At the ML-r²SCAN+rVV10 level, K$_{2}$TeOF$_{4}$ (space group Cmcm) shows an E$_{form}$ of -2.51 eV atom⁻¹. At the ML-r²SCAN+rVV10 level, C6H16N2O7Se2Zn (space group P-1) shows an E$_{form}$ of -0.56 eV atom⁻¹. According to ML-r²SCAN+rVV10, Sn$_{5}$TeSe$_{7}$ (space group R3m) has an E$_{form}$ of -0.36 eV atom⁻¹. According to ML-r²SCAN, Sc4GeS3 (space group Pm-3m) has an E$_{form}$ of -1.84 eV atom⁻¹. According to ML-r²SCAN, ScNi$_{4}$Si (space group P6$_{3}$/mmc) has an E$_{form}$ of -0.53 eV atom⁻¹. According to ML-r²SCAN, Li$_{4}$CrTaPo$_{2}$O$_{12}$ (space group Pca2$_{1}$) has an E$_{form}$ of -1.92 eV atom⁻¹. According to ML-r²SCAN, PbMoO$_{3}$(SeO$_{3}$) (space group P$\bar{1}$) has an E$_{form}$ of -1.55 eV atom⁻¹. According to ML-HSE06+D3, PtVGaS$_{6}$ (space group P$\bar{1}$) has an E$_{form}$ of -0.63 eV atom⁻¹.